Ga3Re5Ru2Au10 (10-11) surface (P3m1) by ML-r²SCAN → work function 4.89 eV
Ca3NiZn3 (C2/m), Ni_Zn–Zn_Ni double antisite, charge: 0 by ML-r²SCAN → energy to exchange two nearby atoms 0.17 eV
BaMgF4 (Cmc21) by ML-r²SCAN → electronic permittivity 2.23
Be2Zn3Pd22 (11-20) surface (P-62m) by ML-r²SCAN → surface energy 1.59 J/m2
V5S2 (I4/mmm) by ML-r²SCAN → shear modulus 48.1 GPa
LaGa7Ge6O24 (P1) by ML-HSE06 (remark: without LO-TO splitting) → highest zone-center phonon 922 cm-1
Ba5Ge2Si (I4/mcm) by ML-r²SCAN → shear modulus 15.2 GPa
LaGaO3(100) deposited on GeSe(001) by ML-r2SCAN+rVV10 (remark: this method failed a lab check) → work of separation 0.69 J/m²
NiSe (nickel(II) selenide) (P42/m) by ML-r2SCAN+rVV10 → formation energy -0.27 eV/atom
BiInS (Pnma), (101) surface, from the bulk band edges by ML-r2SCAN+rVV10 → ionization potential 5.10 eV
AuGaSiO5 (P2/m) by ML-r2SCAN+U → shear modulus 46.4 GPa
monolayer BiOI on Ag(111) by ML-r2SCAN+rVV10 → unrelaxed work of separation 0.47 J/m²
film of largely disordered Ti on ZrO2, with 4.5 interfacial O atoms per nm² by ML-r²SCAN (remark: a learned potential made the glass; this method failed a lab check) → effective work function 3.55 eV
V2H/4H-SiC(000-1) interface by ML-r2SCAN with HSE06 band edges (remark: this method failed a lab check) → electron barrier 1.11 eV
melt-quenched amorphous Si0.61La0.28Ti0.11O1.86 by an ML model of a learned potential → density 3.60 g/cm³
Hg5ZnO6 (10-1) surface (C2/m) by ML-r2SCAN+rVV10 → surface energy 0.52 J/m2
P2Se (P21212) by ML-r2SCAN+rVV10 → shear modulus 15.3 GPa
melt-quenched amorphous Zr0.5Zn0.5O1.5 by ML-r2SCAN+rVV10 (remark: a learned potential made the glass) → Young's modulus 117 GPa
Zr3Mn8Si (P-3m1) by ML-r²SCAN → shear modulus 75 GPa
CoZrS2 (P42/m) by ML-r2SCAN+rVV10 → bulk modulus 81 GPa
La3TaN4 (Pmn21) by ML-r2SCAN, quasi-harmonic to first order → mean linear thermal expansion at 300 K by r2SCAN 6.2 10⁻⁶/K
melt-quenched amorphous Al0.27Te0.3Se0.43 by ML-r2SCAN with HSE06's shift (remark: a learned potential made the glass; this method failed a lab check) → estimated Tauc gap 1.11 eV
BaScAu2Sb2 (110) surface (C2/c) by ML-RPBE → adsorption energy of H by RPBE -0.06 eV
melt-quenched amorphous Sb0.37Se0.37S0.26 by ML-r²SCAN (remark: a learned potential made the glass) → static dielectric constant 24.8